{"formula": "Ba(N3)2", "sg": "P21/m", "case": "O on N's site", "xc": "ML-DFT-HSE06", "remark": "further charges may be stable", "(+1/0) level relative to the valence band maximum [eV]": 2.02}